# Predictions of a model fitted to DFT for known or invented materials (not simulated directly)

We ran ML-r2SCAN+rVV10 on orthorhombic Mg2SiO4(101) with a trigonal Ta2C(0001) overlayer (remark: this method failed a lab check) and found that its work of separation is 1.69 J m⁻². When P63/mmc Ta2GaC(0001) on Fd-3m MgCu2(100) is calculated with ML-r2SCAN+rVV10 (remark: this method failed a lab check), the work of separation is 3.89 J m⁻².